Approximate values: calculated results with some random noise added.

The table lists the approximate r2SCAN+rVV10 with HSE06 band edges electron barrier from the lower sheet into the upper for a bilayer with LaOBr on top of LaOCl as about -0.24 eV.
The approximate HSE06 binding energy (positive if they attract) (between neutral defects) for a pair made of a Ca-on-Hf substitution and a Sc-on-Hf substitution in baddeleyite-type hafnia (remark: the host may rearrange around Ca_Hf–Sc_Hf(0); the host may rearrange around Ca_Hf(0)) is about 1.1 eV.
Going by approximate r2SCAN with HSE06 band edges, the electron barrier for the interface between PtPb4 and 6H-SiC(0001) (remark: this method failed its lab check) should be about 1.77 eV.
In approximate r2SCAN with HSE06 band edges, the hole barrier associated with Mo3Pd on amorphous HfO2 (remark: a learned potential made the glass; doubtful) is about 3.32 eV.
Method: approximate HSE06; property: binding energy (positive if they attract) (S_O(+1) + H_i(+1) → S_O–H_i(+2)); structure: a pair made of a S-on-O substitution and an interstitial H atom in α-quartz silica (P3221, no. 154) (remark: the host may rearrange around S_O–H_i(+2)); value: about -0.89 eV.
[approximate HSE06 + spin-orbit coupling] The electron barrier from the first layer into the second for Hg0.5Zn0.3125Mg0.1875Te/Zn0.1875Cd0.0625Mg0.75Te on CdTe(001) is about 1.0 eV.
The approximate HSE06 prediction for the migration barrier (within the (0 0 1) plane) of Li migration by the vacancy mechanism in ZnO (P63mc, wurtzite, on Zn's site, paired with a vacancy of Zn, charge -3) (remark: The guest and the vacancy have formal charges of one sign, so they may repel, and be kept together only by the definition) is 0.95 eV.
Question: For a pair made of a C-on-Si substitution and an O-on-N substitution in β-silicon nitride (remark: the host may rearrange around O_N(-1)), what is the binding energy (positive if they attract) (C_Si(0) + O_N(-1) → C_Si–O_N(-1)) in approximate PBE0? Answer: about 2.7 eV.
What does approximate r2SCAN give for the segregation energy (from the interior of Si) of Tl substituting for Si at the interface between GaP and the Si(001) substrate (areal density 0.84 × 10¹⁴ cm⁻²)? -0.69 eV.
The approximate r2SCAN value of the unrelaxed work of separation for crystalline Ti3Zn on amorphous ZrO2 with 2 O/nm² between them (remark: a learned potential made the glass) is about 4.9 J/m².
Entry for Ge on (001)-oriented Si0.25Ge0.75 with P occupying Ge or Si lattice sites at the interface (areal density 1.59 × 10¹⁴ cm⁻²) (remark: the alloy is an ordered stand-in): approximate HSE06 energy relative to the main interface site (in place of Ge, in the interior of Si0.25Ge0.75) = about 0.0 eV.
The entry for a pair made of an As-on-Te substitution and a vacant Te site in zinc-blende cadmium telluride (remark: the host may rearrange around As_Te–v_Te(-1)) records the approximate HSE06 metastable transition level below conduction band (0/-1) as 1.27 eV.
For the binding energy (positive if they attract) (between neutral defects) for Ga on Zn's site next to Si on Zn's site in wurtzite ZnO (P63mc), the approximate HSE06 value is about -0.84 eV.
For P21/c NdSe2(100) on Amm2 BaTiO3(100) (remark: 4f levels left out), the conduction offset (film less substrate) at the approximate r2SCAN+rVV10 with HSE06 band edges level of theory is -1.29 eV.
In the case of crystalline Ru3Zr/a-ZrO2, with 2 O/nm² at the interface (remark: a learned potential made the glass), the unrelaxed work of separation from approximate r2SCAN is about 3.85 J/m².
Approximate r2SCAN | N hopping between interstitial positions in hcp ruthenium (P63/mmc, no. 194) | migration barrier (along [0 0 1]) | about 1.02 eV
In approximate HSE06, the binding energy (positive if they attract) (between neutral defects) associated with a pair made of a vacant Ti site and an interstitial H atom in anatase titanium dioxide (remark: the host may rearrange around v_Ti–H_i(0); the host may rearrange around v_Ti(0)) is about 2.52 eV.
